Estimated by a model fitted to DFT

| formula | space group | system | method | result |
|---|---|---|---|---|
| monoclinic ZrO2 | P21/c | C on Zr's site next to a vacancy of Zr | ML-estimated HSE06 | binding energy ((C(Zr)-Vac(Zr))^{2-} formed from C(Zr)^{0} + Vac(Zr)^{2-}, positive = bound) 1.46 eV |
| zinc-blende silicon carbide | - | pair made of a C antisite on the Si site and a Zr-for-C substitution | ML-predicted HSE06 | binding energy (E_F at the VBM, positive = bound) 2.37 eV |